Within ML-r²SCAN+rVV10, Cs3Ag2ScCl8 (P1) is found to have a heat of formation of -1.94 eV atom⁻¹. R-3m CsICl2(10-11) on R-3m RbTbS2(10-14) was studied in ML-r²SCAN+rVV10 (remark: this method failed a lab check), where its work per unit area to separate the interface into two free surfaces equals 0.39 J/m2. amorphous Fe88La12 oxide was studied in ML-r²SCAN+rVV10 (remark: a learned potential made the glass), where its mass density ρ_m equals 5.44 g/cc. A neutral B vacancy in Co3B2 (Pnnm) (B-rich) was studied in ML-r²SCAN, where its ΔE_f equals 0.97 eV. Ti2Fe4Cu3 (P-3m1) was studied in ML-r²SCAN, where its Drude plasma frequency equals 3.58 eV. Within ML-RPBE, a (001)-oriented surface of Pd8Ge2As (C2/m) is found to have a ΔE_H (RPBE) of -0.10 eV. Ru3Ge7 (Im-3m) was studied in ML-r²SCAN, where its bulk modulus B_0 equals 151 GPa. crystalline PdIrN2 on amorphous HfO2 with 7 O/nm² between them was studied in ML-r²SCAN (remark: a learned potential made the glass; this method failed a lab check), where its effective work function equals 5.61 eV. A neutral Hf-site vacancy (V_Hf) in Hf3Ni4B4C3 (I4/mmm) (Hf-rich limit) was studied in ML-r²SCAN, where its ΔE_f equals 4.89 eV. Within ML-r²SCAN+U, LiCoF4 (P2_1/c) is found to have a heat of formation of -2.53 eV atom⁻¹. Within ML-r²SCAN+U, RaCo3O(PO4)3 (P2_1/m) is found to have an effective mass of a hole (m*_h) of 7.1 m₀. Within ML-r²SCAN+rVV10, amorphous Si61Mg33Y6 oxide (remark: a learned potential made the glass) is found to have a mass density ρ_m of 2.78 g/cc. A (110)-oriented surface of YbCrSb3 (Pbcm) was studied in ML-r²SCAN, where its surface energy γ equals 0.68 J/m2. Within an ML model of the study of adsorption in HSE06 (starting from r²SCAN's structures), a (111)-oriented surface of PdAs6 (Pm-3m) is found to have a DFT-HSE06 adsorption energy of atomic hydrogen of -0.06 eV. A (001)-oriented surface of Y5Rh4 (Pnma) was studied in ML-r²SCAN, where its vacuum work function equals 2.94 eV. 1L-SnO supported on Cu3Au(111) was studied in ML-r²SCAN+rVV10 with HSE06 band edges (remark: this method failed a lab check), where its electron injection barrier equals 1.48 eV.